# Learned estimates of DFT results for materials that may not exist

We ran ML-r²SCAN on Pt2SnO6 in Pnnm and found that its K_0 is 214 GPa. We ran ML-r2SCAN+rVV10 on a-B₇H₂₈N₉Si₅₆ (1.956 g/cc) (remark: a learned potential made the glass) and found that its energy of formation from the elements is 0.02 eV/atom. When the Os(0001)/1L GeSe contact is calculated with ML-r2SCAN+rVV10 with HSE06 band edges (remark: this method failed a lab check), the n-type barrier height is 0.86 eV. When trigonal Ag₃Ga₃Te₂O₁₂ in P3₁21 is calculated with ML-r²SCAN, the modulus of rigidity (G) is 38.6 GPa. When the β-Al₀.₅Ga₁.₅O₃/β-Al₁.₅In₀.₅O₃ interface, (010) orientation, at the in-plane lattice constant of β-Al₀.₂₅Ga₁.₇₅O₃ is calculated with an ML model of a dielectric-dependent hybrid + SOC (remark: this method failed a lab check), the VBO (first layer − the second layer) is 0.31 eV. We ran ML-r2SCAN on a learned potential's paths on oxygen diffusion via vacancies in cubic Sc₂O₃ in Ia3̄ (ion charge: -2, path: the easiest) and found that its migration energy barrier is 0.96 eV. When Sr2ZrO4 in Pccn is calculated with ML-r²SCAN, the formation energy per atom is -3.40 eV/atom. We ran ML-r2SCAN+rVV10 with HSE06 band edges on the cubic TmTl(110)/cubic Li₂Se(110) contact (remark: this method failed a lab check; 4f levels left out) and found that its n-type barrier height is 0.81 eV. When the β-Al₁.₅Ga₀.₅O₃/β-Al₁.₂₅Ga₀.₇₅O₃ interface, (001) orientation, at the in-plane lattice constant of β-Al₀.₇₅Ga₁.₂₅O₃ is calculated with an ML model of a dielectric-dependent hybrid + SOC (remark: this method failed a lab check), the VBO (first layer − the second layer) is -0.09 eV. When tetragonal La₂Ga₇Cu₆ in P4/mnc is calculated with ML-PBEsol, the electron-phonon resistivity at 300 K is 25.2 uOhm cm. When rhombohedral V₃Ga₃Ni₂F₂₄ in R3̄ is calculated with ML-HSE06, the high-frequency dielectric constant is 2.42. When two-layer BaCNSBr(H₂Te) is calculated with ML-r2SCAN+rVV10 (remark: this method failed a lab check), the separation energy per unit area is 0.405 J m-2. When nickel substituting for magnesium (Ni_{Mg}) in rhombohedral MgTiO₃ in R3̄ is calculated with ML-r2SCAN with HSE06 band edges (remark: further charges may be stable), the (-/0) thermodynamic transition level above the valence band edge is 4.72 eV. When Rb6SrPdICl11 in P31 is calculated with ML-r2SCAN+rVV10, the effective mass of holes is 11.9 mₑ. We ran ML-r²SCAN on amorphous Ge31Se22Te47 (remark: a learned potential made the glass) and found that its dielectric constant κ (static) is 18.8. We ran ML-r²SCAN on the (101) surface of Na2ZnO2 in Immm and found that its surface energy σ is 0.59 J m-2.